{"formula": "VOF₃ homobilayer", "xc": "ML-r2SCAN+rVV10", "remark": "this method failed a lab check", "work of adhesion [J m⁻²]": 0.230}
{"formula": "bilayer Sr2FeO3Br", "xc": "ML-r2SCAN+rVV10", "remark": "this method failed a lab check", "work of adhesion [J m⁻²]": 0.324}
{"formula": "TaOsS₄ homobilayer", "xc": "ML-r2SCAN+rVV10", "remark": "this method failed a lab check", "work of adhesion [J m⁻²]": 0.362}
{"formula": "AlTe homobilayer", "xc": "ML-r2SCAN+rVV10", "remark": "this method failed a lab check", "work of adhesion [J m⁻²]": 0.215}
{"formula": "ScSe₃ homobilayer", "xc": "ML-r2SCAN+rVV10", "remark": "this method failed a lab check", "work of adhesion [J m⁻²]": 0.380}
{"formula": "GaSiTe homobilayer", "xc": "ML-r2SCAN+rVV10", "remark": "this method failed a lab check", "work of adhesion [J m⁻²]": 0.255}
{"formula": "SrB₂N₂H₁₀ homobilayer", "xc": "ML-r2SCAN+rVV10", "remark": "this method failed a lab check", "work of adhesion [J m⁻²]": 0.285}
{"formula": "SiP homobilayer", "xc": "ML-r2SCAN+rVV10", "remark": "this method failed a lab check", "work of adhesion [J m⁻²]": 0.255}
{"formula": "Ni₂AsTe₂ homobilayer", "xc": "ML-r2SCAN+rVV10", "remark": "this method failed a lab check", "work of adhesion [J m⁻²]": 0.379}
{"formula": "Ta₂Te₆I homobilayer", "xc": "ML-r2SCAN+rVV10", "remark": "this method failed a lab check", "work of adhesion [J m⁻²]": 0.319}
{"formula": "FeOI homobilayer", "xc": "ML-r2SCAN+rVV10", "remark": "this method failed a lab check", "work of adhesion [J m⁻²]": 0.258}
{"formula": "YI₃ homobilayer", "xc": "ML-r2SCAN+rVV10", "remark": "this method failed a lab check", "work of adhesion [J m⁻²]": 0.171}
{"formula": "ZrO₂ homobilayer", "xc": "ML-r2SCAN+rVV10", "remark": "this method failed a lab check", "work of adhesion [J m⁻²]": 0.399}
{"formula": "Nb₂SiTe₄ homobilayer", "xc": "ML-r2SCAN+rVV10", "remark": "this method failed a lab check", "work of adhesion [J m⁻²]": 0.327}
{"formula": "2L-In₂Hf₅ (SG 15)", "xc": "ML-r2SCAN+rVV10", "remark": "this method failed a lab check", "work of adhesion [J m⁻²]": 0.415}
{"formula": "MgIn₂Se₄ homobilayer", "xc": "ML-r2SCAN+rVV10", "remark": "this method failed a lab check", "work of adhesion [J m⁻²]": 0.256}
{"formula": "bilayer YCuP2As6", "xc": "ML-r2SCAN+rVV10", "remark": "this method failed a lab check", "work of adhesion [J m⁻²]": 0.341}
{"formula": "TiGeCl homobilayer", "xc": "ML-r2SCAN+rVV10", "remark": "this method failed a lab check", "work of adhesion [J m⁻²]": 0.305}
{"formula": "CrTe₂ homobilayer", "xc": "ML-r2SCAN+rVV10", "remark": "this method failed a lab check", "work of adhesion [J m⁻²]": 0.509}
{"formula": "HfSiTe homobilayer", "xc": "ML-r2SCAN+rVV10", "remark": "this method failed a lab check", "work of adhesion [J m⁻²]": 0.442}
{"formula": "GaSnTe homobilayer", "xc": "ML-r2SCAN+rVV10", "remark": "this method failed a lab check", "work of adhesion [J m⁻²]": 0.243}
{"formula": "FrNi₅Cl₁₁ homobilayer", "xc": "ML-r2SCAN+rVV10", "remark": "this method failed a lab check", "work of adhesion [J m⁻²]": 0.234}
{"formula": "PdTeSe homobilayer", "xc": "ML-r2SCAN+rVV10", "remark": "this method failed a lab check", "work of adhesion [J m⁻²]": 0.597}
{"formula": "CuS₂Br homobilayer", "xc": "ML-r2SCAN+rVV10", "remark": "this method failed a lab check", "work of adhesion [J m⁻²]": 0.271}
{"formula": "CaPSe₃ homobilayer", "xc": "ML-r2SCAN+rVV10", "remark": "this method failed a lab check", "work of adhesion [J m⁻²]": 0.215}
{"formula": "Mo₆AgTe₆ homobilayer", "xc": "ML-r2SCAN+rVV10", "remark": "this method failed a lab check", "work of adhesion [J m⁻²]": 0.348}
{"formula": "bilayer Hf2PTe2", "xc": "ML-r2SCAN+rVV10", "remark": "this method failed a lab check", "work of adhesion [J m⁻²]": 0.355}
{"formula": "bilayer TcCoP2Se6", "xc": "ML-r2SCAN+rVV10", "remark": "this method failed a lab check", "work of adhesion [J m⁻²]": 0.300}
{"formula": "AgCSO₃F₃ homobilayer", "xc": "ML-r2SCAN+rVV10", "remark": "this method failed a lab check", "work of adhesion [J m⁻²]": 0.147}
{"formula": "TeO₂ homobilayer", "xc": "ML-r2SCAN+rVV10", "remark": "this method failed a lab check", "work of adhesion [J m⁻²]": 0.448}
{"formula": "bilayer ThS3", "xc": "ML-r2SCAN+rVV10", "remark": "this method failed a lab check", "work of adhesion [J m⁻²]": 0.279}
{"formula": "bilayer FePS3", "xc": "ML-r2SCAN+rVV10", "remark": "this method failed a lab check", "work of adhesion [J m⁻²]": 0.269}